Estimated by a model fitted to DFT

compound, symmetry, system, method, result
Al2O3, -, "interstitial As atoms carrying total charge +1, corundum", ML-HSE06, long-range migration barrier 2.14 eV
HfO2, P21/c, "Au interstitial in the +1 charge state, monoclinic", ML-r2SCAN, migration barrier 2.14 eV
SiC, -, "interstitially diffusing As in the -1 charge state, 4H", estimated r2SCAN, rate-limiting migration barrier 1.68 eV
ZrO2, -, "-6 state of substitutional Zn on the Zr sublattice diffusing with a Zr vacancy, monoclinic", ML-HSE06, migration barrier 2.18 eV